* La$_x$Y$_{1-x}$ScO$_3$ (x = 0.5)/SrSnO$_3$ heterojunction, strained to GdScO$_3$ (001): an ML model of a dielectric-dependent hybrid with spin–orbit coupling (remark: this method failed a lab check) valence-band edge of La$_{0.5}$Y$_{0.5}$ScO$_3$ above that of SrSnO$_3$ 0.79 eV